Machine-learning estimates, not calculations

crystal  symmetry  system  theory  remark  result
monoclinic HfO2  P21/c  Mo on Hf's site next to W on Hf's site  ML-predicted hybrid DFT (HSE06)  -  pairing energy for (Mo<sub>Hf</sub>-W<sub>Hf</sub>)<sup>•</sup> from Mo<sub>Hf</sub><sup>×</sup> + W<sub>Hf</sub><sup>•</sup> (positive if bound) 0.11 eV
4H-silicon carbide  P6<sub>3</sub>mc  Co in an interstitial position neighboring F in an interstitial position  estimated hybrid DFT (HSE06)  shallow levels aren't counted  (0/+) charge transition level above the VBM 1.2 eV